Learned estimates of DFT results for real and hypothetical materials (not first-principles results).

- monoclinic La4 N2 S2 Te1 (space group C2/m): ML-DFT (r2SCAN) constant-volume specific heat (Cv, 298 K) 0.263 J g⁻¹ K⁻¹